Estimates, from a fitted model

ML-estimated thermal conductivity [W/(cm K)]:
AlAgZrS4 (aluminum silver zirconium sulfide) | 0.0108
Bi3Ga5O12 (bismuth gallium oxide) | 0.0395
HfGa2GeO7 | 0.0468
Cs4Ge3Te14 | 0.0056
LiPb2Br5 (lithium lead bromide) | 0.00387
CuCr1.28Ge0.72S4 | 0.0133
MgCrP2 (magnesium chromium phosphide) | 0.062
K3Sb2F13 | 0.0169
Ta4CoS8 (tantalum cobalt sulfide) | 0.0343
Cs2SiSe3 | 0.0064
Eu5Al2P6 (europium aluminum phosphide) (Pbam, #55) | 0.0193
TaGe | 0.131
HoAgZrS4 (holmium silver zirconium sulfide) | 0.0134
ScNBi | 0.126
Sr4ErB3O10 | 0.0156
CsCl3 (cesium chloride) | 0.0055
Ag3NbS3.6Se0.4 | 0.0066
La0.99Sc0.01VO4 (lanthanum scandium vanadium oxide) | 0.0459
ScZn2Sb2 (scandium zinc antimonide) | 0.064
La3Fe5O12 (lanthanum iron oxide) | 0.0432
KGaSi (potassium gallium silicide) | 0.077
AsC | 0.70
HgS2 (mercury sulfide) | 0.0150
Ta4ZnO8 (tantalum zinc oxide) | 0.0249